Formula, Space group, Case, Functional, Result
radium iron selenide (RaFe2Se3), No. 6, T = 300 K, ML-r2SCAN+rVV10, lattice thermal conductivity without isotope scattering 0.64 W/(m K)
indium tin telluride (In2SnTe4), No. 111, -, ML-r2SCAN+rVV10, "Tr(κL)/3 of the isotopically pure material at 300 K (BTE, r2SCAN functional) 0.99 W/(m K)"
magnesium mercury cadmium sulfide (Mg2HgCdS4), No. 25, T = 300 K, ML-r²SCAN, lattice thermal conductivity without isotope scattering 3.3 W/(m K)
barium zirconium nitride (BaZrN2), No. 166, -, ML-r²SCAN, "Tr(κL)/3 of the isotopically pure material at 300 K (BTE, r2SCAN functional) 3.3 W/(m K)"
CaFeMoSb2(PO4)6, No. 146, T = 300 K, ML-r2SCAN+U, lattice thermal conductivity without isotope scattering 1.37 W/(m K)
Na4B2O5, C2/c, at 300 K, ML-r²SCAN, lattice thermal conductivity without isotope scattering 2.06 W/(m K)
titanium tin platinum sulfide (Ti9SnPt6S32), No. 166, T = 300 K, ML-r2SCAN+rVV10, lattice thermal conductivity without isotope scattering 7.5 W/(m K)
LuYO3, P63cm, temperature: 300, ML-r²SCAN, "Tr(κL)/3 of the isotopically pure material at 300 K (BTE, r2SCAN functional) 10.0 W/(m K)"